ML-r²SCAN gives Ir3CoZr4 (space group I4/mmm, No. 139) a bulk modulus of 185 GPa.
ML-r2SCAN+rVV10 with HSE06 band edges gives hexagonal NiSb(10-11) on top of orthorhombic PdSe2(001) (remark: this method failed a lab check) an electron barrier of 0.32 eV.
ML-HSE06 predicts that the (001) surface of Ba2Sc4Cu3Sb3Pd5Se17 (space group Imm2) (from the bulk band edges) has an ionization potential of 5.39 eV.
ML-r²SCAN gives the (1 2 -1) Pb6Hg2Ni9Sc6Zr surface (space group Pm, No. 6) a work function of 3.98 eV.
ML-r²SCAN predicts that Bi3Na3Te2O12 (space group R32, No. 155) has a shear modulus of 36.7 GPa.
ML-r2SCAN+rVV10 predicts that a dilute solid solution of lanthanum in C (space group P63/mmc, No. 194) has a heat of solution from its element of 6.91 eV.
ML-HSE06 gives KFe4Se2S4 (space group I-42d) an estimated band gap of 1.89 eV.
ML-r2SCAN with HSE06's shift gives Te0.68La0.26Ge0.06O1.87 glass (remark: a learned potential made the glass; this method failed a lab check) an estimated Tauc gap of 3.79 eV.
ML-r²SCAN predicts that a neutral Pt monovacancy (VPt) in Zn4PtZr5 (space group P4/mmm, No. 123) (in the platinum-rich limit) has a formation energy of 2.70 eV.
ML-r²SCAN gives the O-terminated diamond(110)/Zr2Pd interface an interface energy of -4.29 J/m².
ML-r2SCAN+rVV10 gives C10H6I2Cl2CuF2N2 (space group P21/c, No. 14) a formation energy of -0.18 eV/atom.
ML-r²SCAN gives a neutral Sc vacancy in Sc2Nb2MoIn (space group P4/mmm) (Sc-rich) a formation energy of 2.52 eV.
ML-r2SCAN+rVV10 predicts that bcc W(110)/rhombohedral GaBO3(10-11) (remark: this method failed a lab check) has a work of separation of 1.78 J/m².
ML-r²SCAN predicts that the (0 1 1) AlAgTeSe surface (space group I212121, No. 24) has an ionization potential of 5.58 eV.
ML-r2SCAN+rVV10 gives amorphous Ca76Bi24 oxynitride with 45% N (remark: a learned potential made the glass) a Young's modulus of 53 GPa.
ML-r2SCAN with HSE06's shift predicts that B0.42Si0.32Nb0.26O1.92 glass (remark: a learned potential made the glass; this method failed a lab check) has an estimated Tauc gap of 4.75 eV.
ML-r²SCAN gives Ta9Y2LaO26F (space group Cc, No. 9) a formation energy of -3.31 eV/atom.
ML-r2SCAN with HSE06 band edges gives a N interstitial (N_i) in ordered Y2Al1.5In1.5N5 (space group P-3, No. 147) (remark: further charges may be stable) a transition level above valence band (+1/0) of 0.96 eV.
ML-HSE06 gives Sn2MgSrO6 (space group R-3, No. 148) an estimated band gap of 4.65 eV.
ML-r²SCAN gives the (0 1 1) PbAgSbTe3 surface (space group Imm2, No. 44) a surface energy of 0.23 J/m2.
ML-r²SCAN gives Al8Rh4Y (space group I4/mmm, No. 139) a formation energy of -0.90 eV/atom.
ML-r²SCAN gives crystalline Hf3VN4 on amorphous Al2O3 with 4.5 O/nm² between them (remark: a learned potential made the glass; this method failed a lab check) an effective work function of 4.39 eV.
ML-r²SCAN predicts that a-SiO2 with a largely disordered AlPt overlayer (remark: a learned potential made the glass; this method failed a lab check) has an effective work function of 4.13 eV.
ML-r2SCAN with HSE06 band edges predicts that Mg substituting for La (MgLa) in YLa3O6 (space group R-3, No. 148) (remark: further charges may be stable) has a transition level above valence band (+1/0) of 1.06 eV.